Estimated by a model fitted to DFT

| Compound | Space group | System | Method | Remark | Result |
|---|---|---|---|---|---|
| diamond cubic Si | - | B on a lattice site neighboring S on a lattice site | surrogate HSE06 | - | binding energy (positive if they attract) (between neutral defects) 1.4 eV |
| HfO$_2$ | Pca2$_1$, No. 29 | interstitial C (C$_\text{i}$) diffusion, polar orthorhombic, 2+ charge state | ML-r²SCAN | - | migration barrier 1.09 eV |
| 4H-CSi | - | substitutional Al impurity at the C site neighboring a substitutional F impurity at the C site | estimated HSE06 | - | binding energy (positive if they attract) (Fermi level at the valence band's top) -0.19 eV |
| monoclinic O$_2$Zr | - | substitutional Ba impurity at the Zr site neighboring a substitutional Zn impurity at the Zr site | ML-predicted HSE06 | shallow levels aren't counted | transition level below conduction band (0/-2) 3.98 eV |
| alpha-Al2O3 | R-3c | As on Al's site next to Cl on O's site | ML-predicted HSE06 | - | binding energy (positive if they attract) (As_Al(-3) + Cl_O(+1) → As_Al–Cl_O(-2)) 2.53 eV |
| wurtzite AlN | P63mc | W on Al's site next to Zr on Al's site | ML-estimated HSE06 | shallow levels aren't counted | transition level above valence band (0/-1) 4.65 eV |
| wurtzite GaN | - | substitutional As impurity at the Ga site neighboring a substitutional Ge impurity at the Ga site | ML-HSE06 | - | binding energy (positive if they attract) (As_Ga(0) + Ge_Ga(+1) → As_Ga–Ge_Ga(+1)) 0.14 eV |
| rutile (O$_2$Ti) | - | substitutional Zr impurity at the Ti site neighboring a Cu interstitial defect | estimated HSE06 | shallow levels aren't counted | transition level above valence band (+1/0) 3.17 eV |
| β-Ga2O3 | C2/m | Li on Ga's site next to interstitial Cu | surrogate HSE06 | shallow levels aren't counted | transition level above valence band (+1/0) 1.13 eV |